Ga4Al2Sn(011) surface [P-1] / ML-r2SCAN / DFT-r2SCAN adsorption energy of atomic hydrogen: 0.15 eV
Hf3CrC [Pm-3m] / ML-r2SCAN / estimated bandgap energy: 0.00 eV
BiSbSe4 [P-1] / ML-r2SCAN+rVV10 / isotopically pure average lattice thermal conductivity at 300 K (r2SCAN, BTE): 0.77 W/(m·K)
Cr(111)/HfS2(0001) / ML-r2SCAN+rVV10 with HSE06 band edges (remark: this method failed a lab check) / electron injection barrier: 0.26 eV
AgSr in contact with amorphous Al2O3 / ML-r2SCAN (remark: a learned potential made the glass) / unrelaxed W_ad: 1.98 J/m²
CoAl(110) on a NaCl(001) substrate / ML-r2SCAN+rVV10 (remark: this method failed a lab check) / work of separation: 0.30 J/m²
Gd2In2O(110) surface [P4/mmm] / ML-r2SCAN / γ_surf: 0.86 J/m²
CsKTl2Cl4 [P2/m] / ML-r2SCAN+rVV10 (remark: without LO-TO splitting) / highest phonon wavenumber at q = 0 (without LO–TO splitting): 176 cm-1
Pd3SnO8 [Pm] / ML-r2SCAN / hole effective mass: 3.9 m_e
KYO2 [R-3m] / ML-HSE06 / estimated bandgap energy: 5.62 eV
BaMg5Bi4 [P-3m1], Al at the Mg position (Al_Mg), in the growth environment that most promotes this defect / ML-r2SCAN+rVV10 with HSE06 band edges (remark: further charges may be stable) / formation energy for E_F in the middle of the band gap: 0.38 eV
Nb3Ag3HgBi2O13 [P42/mbc], at 300 K / ML-r2SCAN+U / isotope-pure lattice thermal conductivity (LTC): 1.19 W/(m·K)